ML-HSE06 gives MoNa2O6Ti (space group P-31c, trigonal) a predicted band gap of 4.0 eV.

ML-HSE06 with spin–orbit coupling gives the junction between In0.5Ga0.5P and In0.875Ga0.125As0.6875P0.3125 grown on Ge(110) (remark: this method failed a lab check) a valence band step from the second layer to the first layer of -0.7 eV.

ML-HSE06 on a learned potential's paths gives Hg migration by the interstitial mechanism in MgHg7Se8 (space group F-43m) (charge: 2, path: the easiest) a migration energy of 0.4 eV.

ML-r²SCAN gives the (10-3) surface plane of Al2BeInN5Si (space group P2_1, monoclinic) a valence band maximum below the vacuum level of 5.4 eV.

ML-GGA-PBEsol gives the (010) surface of InYTe3 (space group Cc) a valence band maximum below the vacuum level of 5.4 eV.

ML-r²SCAN predicts that Zr16Co17Sb16 (space group Pm) has a bulk modulus B of 132 GPa.

ML-HSE06 predicts that the F_Te defect in Se4Te2W3 (space group P-6m2, hexagonal) (remark: further charges may be stable) has a (+/0) charge transition level above the VBM of 1.0 eV.

ML-r²SCAN predicts that the (310) surface of NaSiBO4 (space group Cc) has a valence band maximum below the vacuum level of 6.3 eV.

ML-r²SCAN gives the LaMg/a-HfO2 interface (remark: a learned potential made the glass; this method failed a lab check) an effective work function (EWF) of 3.3 eV.

ML-r²SCAN predicts that Ca2CoNi3P4 (space group P-4m2, tetragonal) has a free-carrier plasma frequency of 3.5 eV.

ML-r²SCAN predicts that BaFe24Sc4Ti22 (space group P4/mmm, tetragonal) has a ΔHf of -0.1 eV/atom.

ML-r2SCAN+rVV10 with HSE06 band edges gives Pnma Sr2Sn(100) on P4/ncc Sr3SiO5(101) a valence band step from the substrate to the film of 3.9 eV.

ML-r²SCAN predicts that a pair of Hf_Nb and Nb_Hf antisite defects in C6Hf5Nb (space group C2/m, monoclinic) (charge: 0) has a ΔE for site exchange of a nearby atom pair of 0.1 eV.

ML-r²SCAN gives Pd32TiZr3 (space group Pbam, orthorhombic) a predicted band gap of 0.0 eV.

ML-RPBE predicts that the (101) surface of TiFe2Mn2As4 (space group C2/m) has a RPBE-calculated adsorption energy E_ads for CO of -1.2 eV.

ML-r²SCAN gives a ZrN contact to AlGaAs2(110) an interfacial energy of 1.5 J m-2.

ML-r2SCAN+rVV10 gives 1L PbI2 in contact with PdTe2 a work of adhesion W_adh for rigid separation of 0.2 J m-2.

ML-r2SCAN and HSE06 predicts that Na5CoO2S (space group P4/mmm) has a high-frequency dielectric constant ε∞ of 3.2.

ML-r2SCAN+rVV10 gives the (001) surface plane of Ba2SSe3Si (space group P2_1, monoclinic) a valence band maximum below the vacuum level of 4.5 eV.

ML-evGW0 gives LiMgP (space group P4/nmm, tetragonal) a predicted band gap of 2.8 eV.

ML-r2SCAN+rVV10 predicts that a-Hf0.59Sr0.24Si0.11Zr0.06O1.237N0.349 (remark: a learned potential made the glass) has a modulus of elasticity of 110 GPa.

ML-HSE06 predicts that Ba2MnS3 (space group Cmcm, orthorhombic) has a predicted band gap of 2.7 eV.

ML-r2SCAN+rVV10 gives As4Sr3Te4 (space group C222, orthorhombic) a shear modulus G of 14 GPa.

ML-r²SCAN gives O7Se2Sm2 (space group P4_2/ncm, tetragonal) an effective mass of holes of 2.5 m0.

ML-r²SCAN gives the (112) surface plane of CCrY2Zn (space group P4/mmm, tetragonal) a surface energy σ of 1.5 J m-2.

ML-r2SCAN+rVV10 predicts that a Pm-3m CoAl(110)/F-43m GaP(100) junction (remark: this method failed a lab check) has a work of separation (WoS) of 2.5 J m-2.

ML-r2SCAN+rVV10 with HSE06 band edges predicts that Rh(001) on NaTaO3(001) (orthorhombic perovskite structure) has a Schottky barrier to the conduction band of 0.7 eV.

ML-HSE06 gives CoCuSe3Sn (space group P2_1/m, monoclinic) a predicted band gap of 0.0 eV.

ML-r²SCAN gives Cl in Al at 600 K an intergranular segregation free energy of -1.4 eV.

ML-r²SCAN gives CaAl2SiN4 (space group P3121) a static k value of 12.

ML-HSE06 predicts that KLiSe3Zr (space group P2_1/m, monoclinic) has a predicted band gap of 1.8 eV.

ML-r²SCAN predicts that a pair of As_Ir and Ir_As antisite defects in AsIr2 (space group Fm-3m, cubic) (charge: 0) has a ΔE for site exchange of a nearby atom pair of 4.2 eV.